# Approximate values from a learned model for known or invented materials

Q: What does ML-r2SCAN+rVV10 give for amorphous Hf60Si28La12 oxide (remark: a learned potential made the glass)?
A: The modulus of elasticity is 110 GPa.

Q: What does ML-DFT-r2SCAN give for the (01-15) surface of Ta6Au7 (R-3m)?
A: The E_surf is 1.87 J m-2.

Q: What does ML-r2SCAN+rVV10 give for the neutral point defect V_Te in GeSiTe3 (C2/c) (Te-rich regime)?
A: The formation energy is 1.27 eV.

Task: estimate the ML-r2SCAN+rVV10 result for P63/mmc Tm(10-10) on P-62m Pd2Si(11-21) (remark: this method failed a lab check).
Answer: interfacial work of separation 3.46 J m-2

Task: estimate the ML-DFT-r2SCAN result for lead in platinum at 450 K.
Answer: free energy of solute segregation to grain boundaries -0.61 eV

Q: What does ML-r2SCAN+rVV10 give for the Ca2N–ML WSSe (Se side down) interface?
A: The work of adhesion W_adh for rigid separation is 1.08 J m-2.

Q: What does ML-DFT-r2SCAN give for SrSm2Ti3O10 (Cmcm)?
A: The hole effective mass is 2.33 m₀.

Q: What does ML-r2SCAN+rVV10 give for I4/mcm Fe2B(101) on Pm-3m Pd3Sn(110), fit 3 (remark: this method failed a lab check)?
A: The interfacial work of separation is 3.81 J m-2.

Task: estimate the ML-r2SCAN+rVV10 result for the (10-11) facet of Ag3HS2 (R-3m).
Answer: ionisation energy 5.71 eV

Task: estimate the ML-r2SCAN+rVV10 with HSE06 band edges result for the LaInO3(001)/Ca(111) interface.
Answer: n-type barrier height 0.71 eV

Q: What does an ML model of a dielectric-dependent hybrid+SOC give for the KTa0.25Nb0.75O3/YSc0.5Lu0.5O3 heterojunction, strained to Ba0.5Pb0.5Zr0.5Ti0.5O3 (001) (remark: this method failed a lab check)?
A: The VBO (KTa0.25Nb0.75O3 relative to YSc0.5Lu0.5O3) is 0.03 eV.

Q: What does ML-DFT-r2SCAN give for a-SiO2/(Ga,Rb)O_x/a-HfO2 (Ga:Rb = 75:25 in the interlayer) (remark: a learned potential made the glass; this method failed a lab check; the HfO2 is largely crystalline)?
A: The ΔV_th is -0.564 V.

Q: What does ML-r2SCAN with HSE06's shift give for amorphous titanium niobium aluminum tantalum oxide (Nb/(Ti+Nb+Al+Ta) = 0.29, Al/(Ti+Nb+Al+Ta) = 0.26, Ta/(Ti+Nb+Al+Ta) = 0.06) (remark: a learned potential made the glass; this method failed a lab check)?
A: The estimated Tauc gap is 4.17 eV.

Task: estimate the ML-r2SCAN+rVV10 result for Pu3InGa2Se9 (P21).
Answer: B_0 43.9 GPa

Q: What does ML-r2SCAN+rVV10 with HSE06 band edges give for the Y2Si2O7(110)/Au(001) interface?
A: The n-type barrier height is 3.23 eV.

Task: estimate the ML-DFT-r2SCAN result for Ta6WMn5 (Cmmm).
Answer: plasma frequency ω_p 4.59 eV

Task: estimate the ML-DFT-r2SCAN result for Mg2TiMoN4 (P-3m1).
Answer: ΔE_f -1.24 eV per atom

Q: What does ML-r2SCAN with hybrid band edges give for a-La2Sn2O7 on GaN (remark: a learned potential made the glass; this method failed a lab check)?
A: The conduction band offset (CBO, La2Sn2O7 relative to GaN) is 0.08 eV.

Q: What does ML-r2SCAN+rVV10 with HSE06 band edges give for Pn-3m Ag2O(100) on P63mc KSnAs(10-10)?
A: The VBO (Ag2O relative to KSnAs) is -1.23 eV.

Task: estimate the ML-DD-RSH-CAM result for the point defect V_S in ordered La2Se1.5S1.5 (P21/m) (remark: further charges may be stable).
Answer: charge-state transition level (0/+) referenced to the VBM 1.89 eV

Q: What does ML-r2SCAN+rVV10 with HSE06 band edges give for CaS(100) grown on SnSe(100) [Pnma]?
A: The VBO (CaS relative to SnSe) is -1.12 eV.

Q: What does ML-DFT-HSE06 give for the point defect Te_Sb in AlCd3HgSbTe4 (P-1) (remark: further charges may be stable)?
A: The charge-state transition level (0/+) referenced to the VBM is 1.26 eV.

Q: What does ML-DFT-r2SCAN give for the (01-12) surface of Al8BC5 (R-3m)?
A: The work function is 3.82 eV.

Task: estimate the ML-RPBE result for the (0 1 0) facet of osmium dioxide (P1).
Answer: adsorption energy of CO calculated with the RPBE functional -1.63 eV

Q: What does an ML model of a dielectric-dependent hybrid+SOC give for Ba0.5Pb0.5Hf0.5Ti0.5O3/BaSnO3 on SrZr0.5Hf0.5O3(001) (remark: this method failed a lab check)?
A: The CBO (BaSnO3 relative to Ba0.5Pb0.5Hf0.5Ti0.5O3) is -1.43 eV.

Task: estimate the ML-DFT-r2SCAN result for the (10-11) facet of Al2B3 (P63/mmc).
Answer: work function 4.30 eV

Task: estimate the ML-DFT-HSE06 result for the (0 1 0) facet of MgBeGeSiN4 (Pc) (from the bulk band edges).
Answer: ionisation energy 6.42 eV

Q: What does ML-r2SCAN+rVV10 give for Mg4BeO5 (I-4) (temperature: 300)?
A: The Tr(κ_L)/3 of the isotopically pure material at 300 K (BTE, r2SCAN functional) is 34 W/(m K).

Q: What does ML-DFT-r2SCAN give for a neutral O vacancy in GdScO3 (Pnma) (O-rich)?
A: The formation energy is 6.98 eV.

Q: What does ML-DFT-r2SCAN give for the (2 0 1) facet of magnesium scandium sulfide (C2/m)?
A: The ionisation energy is 6.28 eV.

Task: estimate the ML-r2SCAN+rVV10 result for amorphous Ag18Ge20Te43Se19 (remark: a learned potential made the glass).
Answer: density 5.96 g/cm3

Task: estimate the ML-r2SCAN+rVV10 with HSE06 band edges result for the point defect V_K in alpha-NaFeO2-type KErSe2 (at the allowed chemical potentials that minimize its formation energy) (remark: further charges may be stable).
Answer: E_form (E_F at midgap) -0.12 eV